Estimates, from a fitted model

For each compound: ML-estimated index of refraction; ML-estimated θ_D [K]
HoLiSi2O6 = 1.7, 537
Co2K2Se3O12 = 1.7, 313
Pd0.94Ba0.06Pb0.94O2 = 3.1, 239
Rb2Ba2S3O12 = 1.6, 287
cubic TiLi2RbF6 [Fm-3m, #225] = 1.4, 363
As2CsNdO7 [Pmc21] = 1.7, 296
Al0.58Ga0.42As = 3.1, 361
Pb0.552Cd0.273Sr0.0438Ca0.1312F2 = 1.7, 251
KYTe2O8 = 1.8, 357
HgH2 = 2.1, 134
CaW0.6Mo0.4O4 = 2.0, 356
NiK2H4 = 1.8, 270
MgGaSiO5H = 1.7, 642
HgK6Te4 = 2.2, 142
ZrAsNF6 = 1.5, 237
NaHgCl3Rb4O2 = 1.6, 167
CaZnSi2Ge2O10 = 1.7, 477
VNbO5 = 2.2, 438
Ca3H12In2O12 = 1.7, 430
NdAsSe4 = 3.0, 203
Co2TeO4 = 2.2, 372
Au2Cr4O9 = 2.8, 399
Hf0.9Y0.1O1.9 = 2.1, 456
Pd6Eu2CaS9 = 3.3, 264
Mn2Rb2Se3O12 = 1.7, 276
PbZnO3 = 2.4, 313
Sr3Yb0.29Fe1.71O5Br2 = 2.1, 309
orthorhombic Bi3LiO5 [Pna2_1, #33] = 2.4, 234
EuPr2B2O7 = 1.9, 413
AuY3Se6 = 3.0, 225
TmSrO3 = 1.9, 386
F4RbTb = 1.5, 289